Throughout this document, values are a machine-learned model's estimates of what the named functional would produce, not calculations or measurements. Some random noise has been added.

Next is the Ag(111)/α-cristobalite-type SiO2(101) interface with 9.8 atoms of H per square nanometre (remark: this method failed a lab check: a work of adhesion's change between two substrates), where surrogate r2SCAN+rVV10 puts the separation energy per unit area (after relaxation, impurity kept on the side that minimizes the energy) at 0.2 J/m².
Within the surrogate HSE06 approximation, the neutral binding energy (referenced to the two isolated neutral defects, positive if pairing is favoured) for a complex of one F atom in an interstitial position and the O interstitial at nearest-neighbour separation in zinc-blende GaAs takes the value 1.24 eV.
Checked the surrogate HSE06 interstitial binding energy (relative to the existing neutral cluster and a distant neutral interstitial, positive if bound) for a vacant site bordered by four B in substitutional positions in Ge with the vanadium interstitial attached and got 4.00 eV.
Next is the Ag(001)/B-type pentoxide-type Nb2O5(111) interface after the addition of B at 10.9 atoms per nm² (remark: this method failed a lab check: a work of adhesion's change between two substrates), where surrogate r2SCAN+rVV10 puts the work of adhesion (energy per area to part the interface into relaxed surfaces, leaving the impurity where the energy is lower) at 1.3 J/m².
For a pair of adjacent defects in quartz-type GeO2 comprising a single Nb interstitial and the Zn_Ge substitutional defect (remark: all defects neutral), surrogate HSE06 gives the pair binding energy as about 8.26 eV.
For the pair binding strength (energy by which the neutral pair lies below its separate neutral constituents) of the first-neighbour pair formed by a single Ca atom replacing Ge and an extra Al atom between lattice sites in Ge (Fd-3m), surrogate HSE06 yields 2.27 eV.
Property: interstitial detachment energy (cost of moving the added interstitial far from the cluster, all species neutral); system: Li at an interstitial site trapped by the SV cluster in Ge (Fd-3m); surrogate HSE06 value: 1.9 eV.
For the defect-pair binding energy of the 1NN complex of interstitial Ta with H at a site normally held by C in SiC (P63mc) (remark: all defects neutral), surrogate HSE06 yields 4.79 eV.
Evaluating the interstitial trapping energy (energy before capture minus energy after, neutral charge states throughout) for the complex formed when an extra W atom between lattice sites joins a dopant-vacancy complex of composition Te2V in silicon with surrogate HSE06 gives about 2.1 eV.
The value we adopt for the surrogate HSE06 binding energy (cost of moving the two defects far apart, all species neutral) of Br occupying one Ge site with substitutional Se on the Ge site as its nearest neighbour in germanium is 2.22 eV.
Q: What is the surrogate r2SCAN separation energy per unit area (after relaxation, impurity kept on the side that minimizes the energy) for the Au(001)/TiSi(110) (FeB structure) stack with Cl at 1.15 monolayer coverage between the layers (remark: not checked against measurements)? A: 0.49 J/m².
We report the surrogate HSE06 neutral-state binding energy for the nearest-neighbour configuration of an adsorbed W atom and an added Hf atom on top of the layer in monolayer MoS2 as 2.63 eV.
